Predictions of a model fitted to DFT for known or invented materials

## Li3Ce2Th6AsO20 [R-3]
ML-DFT-r2SCAN results
formation enthalpy: -3.39 eV atom⁻¹

## tetragonal Hg₅InNa [No. 119]
ML-DFT-r2SCAN results
formation enthalpy: -0.10 eV atom⁻¹

## Al₀.₉₃₇₅Ga₀.₀₆₂₅As₀.₃₇₅Sb₀.₆₂₅/gallium antimonide heterostructure, strained to AlSb (110)
ML-HSE06 + SOC results
remark: this method failed a lab check
CBO (GaSb − Al₀.₉₃₇₅Ga₀.₀₆₂₅As₀.₃₇₅Sb₀.₆₂₅): -0.28 eV

## rhombohedral Ge₃S₅SbTl [No. 160], neutral Vac_{S}, S-rich limit
ML-r2SCAN+rVV10 results
formation enthalpy: 1.70 eV

## Bi2SnS4 [Pnma]
ML-r2SCAN+rVV10 results
remark: without LO-TO splitting
highest-frequency Γ mode without LO–TO splitting: 286 1/cm

## orthorhombic AgPTe(210) slab [No. 62]
ML-DFT-r2SCAN results
E_surf: 0.25 J m-2

## non-crystalline Zr<sub>0.58</sub>Y<sub>0.23</sub>Al<sub>0.19</sub>O<sub>1.51</sub>N<sub>0.187</sub>
ML-r2SCAN+rVV10 results
remark: a learned potential made the glass
Young's modulus: 135 GPa

## orthorhombic Ba₂GeO₄ [No. 33], Oᵢ
ML-r2SCAN with HSE06 band edges results
remark: further charges may be stable
E(+1/0) - E_VBM: 1.08 eV

## monoclinic CaO₄Sb₂ [No. 11]
ML-DFT-r2SCAN results
mean linear CTE at 300 K: 13.7 ppm/°C

## triclinic Al₃Be₃In₃S₄Se₈ [No. 1]
ML-r2SCAN and r2SCAN+rVV10 results
static k value: 9.1

## trigonal MoO₂₄Ta₆W₂ [No. 147], N_{O}, at the allowed chemical potentials that minimize its formation energy
ML-r2SCAN with HSE06 band edges results
remark: further charges may be stable
defect formation energy at mid-gap: 3.65 eV

## amorphous Si53Hf32Co15 oxynitride with 45% N
ML-DFT-r2SCAN results
remark: a learned potential made the glass
zero-frequency dielectric constant: 12.0